At the ML-r2SCAN+rVV10 with HSE06 band edges level, an interstitial Li atom in Bi2CrSbP2S9 in P-1, no. 2 (remark: further charges may be stable) shows a transition level ε(+/0) measured from the VBM of 1.91 eV.
According to ML-r2SCAN+rVV10 with HSE06 band edges, interstitial Sn in Ca4SnTe5 in C2/m (remark: further charges may be stable) has a transition level ε(+/0) measured from the VBM of 1.22 eV.
According to ML-HSE06, substitutional La on the Ba site in barium fluorotitanate (BaTiF6) in R-3m, no. 166 (remark: further charges may be stable) has a transition level ε(+/0) measured from the VBM of 5.15 eV.
According to ML-DD-RSH-CAM, antisite Sc on the Ti sublattice in TiAlScO5 in P21/c, no. 14 (remark: further charges may be stable) has a transition level ε(+/0) measured from the VBM of 1.42 eV.
According to ML-r2SCAN+rVV10 with HSE06 band edges, substitutional Se on the As site in Sr3As4 in Fdd2, no. 43 (remark: further charges may be stable) has a transition level ε(+/0) measured from the VBM of 0.47 eV.
At the ML-r2SCAN with HSE06 band edges level, substitutional Ni on the Zn site in ordered ZnSe0.25S0.75 in R3m, no. 160 (remark: further charges may be stable) shows a transition level ε(+/0) measured from the VBM of 0.19 eV.
According to ML-r2SCAN with HSE06 band edges, a missing C atom in Y2(C2S4)Cl2·2H2O in C2/m, no. 12 (remark: further charges may be stable) has a transition level ε(+/0) measured from the VBM of 0.90 eV.
According to ML-HSE06, interstitial N in YN in F-43m (remark: further charges may be stable) has a transition level ε(+/0) measured from the VBM of 1.10 eV.
At the ML-HSE06 level, substitutional S on the F site in barium zinc fluoride (BaZnF4) in Cmc21, no. 36 (remark: further charges may be stable) shows a transition level ε(+/0) measured from the VBM of 2.28 eV.
At the ML-DD-RSH-CAM level, an interstitial H atom in WAg3Te4 in R3m, no. 160 (remark: further charges may be stable) shows a transition level ε(+/0) measured from the VBM of 0.57 eV.
At the ML-r2SCAN with HSE06 band edges level, V on Ga's site in GaVO4 in Cmcm (remark: further charges may be stable) shows a transition level ε(+/0) measured from the VBM of 2.42 eV.
At the ML-r2SCAN with HSE06 band edges level, substitutional Mn on the Au site in InAu2BS4 in I-4, no. 82 (remark: further charges may be stable) shows a transition level ε(+/0) measured from the VBM of 1.23 eV.
According to ML-r2SCAN with HSE06 band edges, antisite Tl on the Ta sublattice in TaTl3S4 in P-43m, no. 215 (remark: further charges may be stable) has a transition level ε(+/0) measured from the VBM of 0.57 eV.
According to ML-r2SCAN+rVV10 with HSE06 band edges, substitutional U on the Ca site in calcium monosulfide (CaS) in Fm-3m, no. 225 (remark: further charges may be stable) has a transition level ε(+/0) measured from the VBM of 2.70 eV.
At the ML-HSE06 level, Rh on Te's site in BaYCuTe3 in Cmcm (remark: further charges may be stable) shows a transition level ε(+/0) measured from the VBM of 0.05 eV.
According to ML-r2SCAN with HSE06 band edges, antisite S on the Sn sublattice in SnCa2SrS4 in P2/m, no. 10 (remark: further charges may be stable) has a transition level ε(+/0) measured from the VBM of 0.28 eV.
At the ML-HSE06 level, interstitial Cu in BiI3 in P-31m (remark: further charges may be stable) shows a transition level ε(+/0) measured from the VBM of 2.37 eV.
According to ML-HSE06, substitutional Br on the Te site in AgTmTe2 in P212121, no. 19 (remark: further charges may be stable; 4f levels left out) has a transition level ε(+/0) measured from the VBM of 1.43 eV.
At the ML-r2SCAN+rVV10 with HSE06 band edges level, substitutional Sn on the In site in In2CdGeAs4 in I-42m, no. 121 (remark: further charges may be stable) shows a transition level ε(+/0) measured from the VBM of 0.46 eV.
At the ML-HSE06 level, interstitial Hg in HgZnSe2 in P-4m2 (remark: further charges may be stable) shows a transition level ε(+/0) measured from the VBM of 0.94 eV.
At the ML-HSE06 level, substitutional Mg on the Hg site in HgCu2GeS4 in Pmn21, no. 31 (remark: further charges may be stable) shows a transition level ε(+/0) measured from the VBM of 0.01 eV.
According to ML-HSE06, the Se self-interstitial in Ga9Sb7Se9 in P3m1, no. 156 (remark: further charges may be stable) has a transition level ε(+/0) measured from the VBM of 0.10 eV.
At the ML-r2SCAN with HSE06 band edges level, substitutional Pd on the Pr site in Pr4Na5Si4O16F in I-4, no. 82 (remark: further charges may be stable; 4f levels left out) shows a transition level ε(+/0) measured from the VBM of 1.38 eV.
According to ML-DD-RSH-CAM, interstitial H in TbSF in P4/nmm (remark: further charges may be stable; 4f levels left out) has a transition level ε(+/0) measured from the VBM of 2.58 eV.
According to ML-HSE06, N on In's site in InAlN2 in Pmc21 (remark: further charges may be stable) has a transition level ε(+/0) measured from the VBM of 1.29 eV.
According to ML-DD-RSH-CAM, interstitial H in Y2W3O12 in Pbcn (remark: further charges may be stable) has a transition level ε(+/0) measured from the VBM of 6.09 eV.
At the ML-r2SCAN+rVV10 with HSE06 band edges level, substitutional Cr on the As site in AlK3As2 in P-1, no. 2 (remark: further charges may be stable) shows a transition level ε(+/0) measured from the VBM of 0.37 eV.
At the ML-HSE06 level, substitutional Mg on the Cu site in AlInCu2Te4 in I-42m, no. 121 (remark: further charges may be stable) shows a transition level ε(+/0) measured from the VBM of 1.18 eV.
According to ML-r2SCAN with HSE06 band edges, Pb on Bi's site in Bi2O3 in P-421c (remark: further charges may be stable) has a transition level ε(+/0) measured from the VBM of 0.79 eV.
According to ML-r2SCAN with HSE06 band edges, substitutional F on the O site in magnesium selenite (MgSeO3) in Pnma, no. 62 (remark: further charges may be stable) has a transition level ε(+/0) measured from the VBM of 2.44 eV.
According to ML-r2SCAN with HSE06 band edges, an interstitial H atom in Ba3Nb2O18P4 in P-1, no. 2 (remark: further charges may be stable) has a transition level ε(+/0) measured from the VBM of 3.51 eV.
At the ML-r2SCAN+rVV10 with HSE06 band edges level, substitutional F on the O site in tetrapotassium decachloro-μ-oxodiruthenate (K4Ru2OCl10) in I4/mmm, no. 139 (remark: further charges may be stable) shows a transition level ε(+/0) measured from the VBM of 1.16 eV.